A fitted model's guesses for possibly hypothetical materials.

Calculations on Nb(100) deposited on AgLaOS(001), coincidence cell 2 with ML-r2SCAN+rVV10 with HSE06 band edges (remark: this method failed a lab check) yield an electron barrier of 0.48 eV.